Machine-learned estimates follow: all values approximate what the named method would give, and none is a calculation or measurement. Some random noise has been added.

Property: pair binding strength (energy by which the neutral pair lies below its separate neutral constituents); system: a single Se atom replacing Si as a nearest neighbour of As occupying one Si site in SiGe, ordered as zinc blende (the real alloy is random); ML-estimated HSE06 value: 0.63 eV.
The table lists the ML-estimated HSE06 interstitial detachment energy (cost of moving the added interstitial far from the cluster, all species neutral) for the vacancy-dopant cluster Al2V in germanium after capturing one O atom in an interstitial position as about 3.2 eV.
Note that the ML-estimated HSE06 pairwise binding energy for an extra Ag atom between lattice sites next to interstitial B in silicon (remark: all defects neutral) is 1.2 eV.
The pairwise binding energy obtained with ML-estimated HSE06 for vanadium occupying one Si site and the Li_Si substitutional defect in adjacent positions in the SiGe, ordered as zinc blende (the real alloy is random) lattice (remark: all defects neutral) is 1.6 eV.
Note that the ML-estimated HSE06 neutral-pair binding energy for one S atom in place of a host Si atom with the Zn interstitial as its nearest neighbour in SiGe, ordered as zinc blende (the real alloy is random) is 2.1 eV.
Next is the BiN3V complex in silicon (remark: all defects neutral), where ML-estimated HSE06 puts the total vacancy-dopant binding energy at 9.4 eV.
Within ML-estimated HSE06, the pair binding energy for a pair of adjacent defects in SiGe comprising substitutional Br on the Si site and an interstitial Ag atom (remark: all defects neutral) comes to 2.06 eV.
The ML-estimated HSE06 number for the defect binding energy (pair and separate parts all uncharged, positive means bound) of a single B atom replacing Ge and Al occupying one Ge site in adjacent positions in the SiGe lattice is 0.2 eV.
The ML-estimated HSE06 prediction for the interstitial binding energy (relative to the existing neutral cluster and a distant neutral interstitial, positive if bound) of germanium containing interstitial Ag attached to a vacancy with three S on neighbouring lattice sites is about 2.6 eV.
Method: ML-estimated HSE06; property: pair binding energy (energy of the isolated neutral defects minus that of the neutral pair); structure: a pair of adjacent defects in silicon comprising Zn occupying one Si site and the Ag_i defect; value: 2.1 eV.
Using ML-estimated HSE06, we find that the pair binding energy for Na substituting for Ge directly beside a single W atom replacing Ge in SiGe, ordered as zinc blende (the real alloy is random) (remark: all defects neutral) is 1.3 eV.
Applied to germanium containing one Al atom in an interstitial position attached to a vacancy whose nearest neighbours include two S, ML-estimated HSE06 gives the neutral-interstitial binding energy as 3.8 eV.
The ML-estimated HSE06 interstitial detachment energy (cost of moving the added interstitial far from the cluster, all species neutral) for the complex formed when the Hf_i defect joins a monovacancy with two Sn substituted in its first shell in Si (Fd-3m) is 2.65 eV.
ML-estimated HSE06 puts the binding energy (separated minus paired, all defects neutral) for a pair of adjacent defects in SiGe, ordered as zinc blende (the real alloy is random) comprising substitutional Se on the Si site and a single Al interstitial at 1.6 eV.
System: one Li atom in an interstitial position trapped by the vacancy-centred Se3V cluster in germanium; functional: ML-estimated HSE06; incremental binding energy (separate cluster and interstitial minus the combined complex, all neutral): 1.69 eV.
The capture energy (drop in energy on adding one neutral interstitial to the neutral cluster) for the complex formed when one Ru atom in an interstitial position joins a single SnV defect in silicon, according to ML-estimated HSE06, is about 3.18 eV.
